# Neural-network predictions for known or invented materials (not calculations)

Crystal; Space group; System; Functional; Remark; Result
Y2O3 (110) (bixbyite structure)–Ta (110) interface; -; -; ML-r2SCAN+rVV10 with HSE06 band edges; -; electron Schottky barrier 1.5 eV
InS (indium monosulfide); R3m; arsenic incorporated on the sulfur sublattice; ML-r2SCAN+rVV10 with HSE06 band edges; further charges may be stable; trap level Et − Ev (+1/0) 0.1 eV